Surrogate-model predictions

[ML-r²SCAN+rVV10] Fm-3m NiO(100) with a P6_3mc InN(11-20) overlayer: interfacial work of separation = 1.25 J/m²
[ML-r²SCAN+rVV10] Pm-3m K3AuO(100) with a P6_3/mmc Mo2GaC(0001) overlayer (remark: this method failed a lab check: work of separation): interfacial work of separation = 0.95 J/m²
[ML-r²SCAN+rVV10] Pna2_1 MgGeN2(100) with a Cmc2_1 K2Se3(110) overlayer: interfacial work of separation = 0.66 J/m²
[ML-r²SCAN+rVV10] R-3m RbPrSe2(10-14) with a P6_3/m Ti3Se4(10-10) overlayer (remark: this method failed a lab check: work of separation): interfacial work of separation = 0.85 J/m²
[ML-r²SCAN+rVV10] R-3m SmSI(0001) on F-43m GaP(110): interfacial work of separation = 0.19 J/m²
[ML-r²SCAN+rVV10] C2/c BiO2(100) with a P4/mmm PdHg(101) overlayer (remark: this method failed a lab check: work of separation): interfacial work of separation = 0.81 J/m²
[ML-r²SCAN+rVV10] I4/mmm NbGa3(001) with a P4_2/mnm CrO2(100) overlayer: interfacial work of separation = 2.03 J/m²
[ML-r²SCAN+rVV10] P6/mmm ZrB2(10-11) with an I4/mcm CuAl2(110) overlayer: interfacial work of separation = 2.68 J/m²
[ML-r²SCAN+rVV10] P4/nmm PaAs2(001) on P-6m2 WC(10-10): interfacial work of separation = 2.57 J/m²
[ML-r²SCAN+rVV10] film of Pt(111) on Nb-terminated 211 MAX-structured Nb2AlC(0001) (remark: this method has passed no lab check, and failed one on pairs that react): interfacial work of separation = 6.05 J/m²
[ML-r²SCAN+rVV10] P21/m NbSe3(001) on Cmcm Sr2Ta2O7(010) (remark: this method failed a lab check: work of separation): interfacial work of separation = 0.31 J/m²
[ML-r²SCAN+rVV10] R-3m NaLuS2(10-14) with an Immm LiC(101) overlayer: interfacial work of separation = 0.7 J/m²
[ML-r²SCAN+rVV10] I4/m Nb5Se4(100) with a Pm-3m LuPd(110) overlayer: interfacial work of separation = 1.16 J/m²
[ML-r²SCAN+rVV10] R-3m RbTmS2(0001) with a Pnma NiGe(101) overlayer (remark: this method failed a lab check: work of separation): interfacial work of separation = 0.39 J/m²
[ML-r²SCAN+rVV10] P2/c InTaO4(110) with a Pm-3n Nb3Sn(100) overlayer (remark: this method failed a lab check: work of separation): interfacial work of separation = 2.48 J/m²
[ML-r²SCAN+rVV10] P6_3/mmc Ti2GaN(0001) with a Pnma Co2Si(001) overlayer: interfacial work of separation = 4.88 J/m²